Surrogate-model predictions

According to ML-estimated r2SCAN+rVV10, P63/mmc Zr(10-11) on I4/mmm Ba2PbO4(112) (remark: this method failed a lab check: work of separation) has a separation work of 4.04 J/m^2.
According to ML-estimated r2SCAN+rVV10, cubic LiZn(111)/cubic yttrium dihydride (111) has a separation work of 0.91 J/m^2.
According to ML-estimated r2SCAN+rVV10, B2 VTc(110)/fcc aluminum(111) has a separation work of 4.44 J/m^2.
According to ML-estimated r2SCAN+rVV10, tantalum nitride (11-20) (P-6m2)/hexagonal SrAgP(0001) (remark: this method failed a lab check: work of separation) has a separation work of 2.21 J/m^2.
At the ML-estimated r2SCAN+rVV10 level, orthorhombic chrome carbide (101)/rhombohedral copper aluminum oxide (11-20) (remark: this method failed a lab check: work of separation) shows a separation work of 1.88 J/m^2.
According to ML-estimated r2SCAN+rVV10, CsCl-type SmRh(110)/tetragonal pentatungsten trisilicide (101) has a separation work of 3.6 J/m^2.
At the ML-estimated r2SCAN+rVV10 level, P-3m1 Ni2In3(01-11) on Pm-3m FeCo(110) shows a separation work of 2.7 J/m^2.
According to ML-estimated r2SCAN+rVV10, tetragonal tin(110)/C40 niobium digermanide (0001) has a separation work of 1.86 J/m^2.
At the ML-estimated r2SCAN+rVV10 level, bcc potassium(100)/fcc platinum(110) shows a separation work of 2.12 J/m^2.
At the ML-estimated r2SCAN+rVV10 level, hexagonal tungsten carbide (10-10)/monoclinic Sr2Ru3O10(10-1) shows a separation work of 2.49 J/m^2.
At the ML-estimated r2SCAN+rVV10 level, P3112 V6C5(0001) on Fm-3m Yb(111) shows a separation work of 3.07 J/m^2.
According to ML-estimated r2SCAN+rVV10, Fd-3m Ca2Nb2O7(110) on P2/c ScTaO4(110) has a separation work of 1.08 J/m^2.
According to ML-estimated r2SCAN+rVV10, tetragonal strontium molybdate (001)/rock-salt cadmium oxide (100) has a separation work of 0.58 J/m^2.
According to ML-estimated r2SCAN+rVV10, orthorhombic ruthenium diantimonide (110)/palmierite-type strontium orthovanadate (01-12) has a separation work of 0.55 J/m^2.
According to ML-estimated r2SCAN+rVV10, hexagonal technetium(0001)/hexagonal BaAg5(0001) has a separation work of 2.63 J/m^2.
At the ML-estimated r2SCAN+rVV10 level, rhombohedral molybdenum diboride (01-12)/L10 NbIr(110) shows a separation work of 4.72 J/m^2.
According to ML-estimated r2SCAN+rVV10, β-Mo2N(001)/hexagonal cadmium(0001) has a separation work of 1.85 J/m^2.
According to ML-estimated r2SCAN+rVV10, Fm-3m CsF(110) on Pbcn CaB2O4(001) has a separation work of 0.3 J/m^2.
According to ML-estimated r2SCAN+rVV10, cubic cobalt disilicide (110)/trigonal silver subfluoride (01-11) has a separation work of 1.69 J/m^2.
According to ML-estimated r2SCAN+rVV10, P4/mmm MnPt(101) on Pm-3m PrMg(111) has a separation work of 3.01 J/m^2.
According to ML-estimated r2SCAN+rVV10, calcium(111) bonded to tungsten carbide-structured tantalum nitride (10−10) (remark: this method has passed no lab check, and failed one on pairs that react) has an ideal work of separation (W_sep) of 2.25 J/m^2.
At the ML-estimated r2SCAN+rVV10 level, lead(111) bonded to Sr-ended strontium zirconate (010) (remark: this method failed a lab check: a work of adhesion's change between two substrates) shows an ideal work of separation (W_sep) of 0.61 J/m^2.
According to ML-estimated r2SCAN+rVV10, orthorhombic SrCaSi(001)/hexagonal BaAgSb(11-20) has a separation work of 1.04 J/m^2.
At the ML-estimated r2SCAN+rVV10 level, monoclinic Ni3Sn4(100)/rhombohedral magnesium cyanamide (01-12) (remark: this method failed a lab check: work of separation) shows a separation work of 0.94 J/m^2.